Estimated by a model fitted to DFT

CrB4(001) grown on TaB(001); ML-estimated r2SCAN+rVV10; separation work 4.45 J m⁻²